# A fitted model's guesses for possibly hypothetical materials

ML-PBEsol run on HfAu₃ (Pnnm, no. 58) finished: bulk resistivity at room temperature = 20.9 uOhm cm
ML-r2SCAN run on Mg₂Rh₃P₃ (Immm, no. 71) finished: bulk resistivity at room temperature = 60 uOhm cm
ML-r2SCAN run on Ge2Bi6AsPbS6 (P312) finished: bulk resistivity at room temperature = 106 uOhm cm
ML-r2SCAN run on Fe9Si5 (P-3m1) finished: bulk resistivity at room temperature = 54 uOhm cm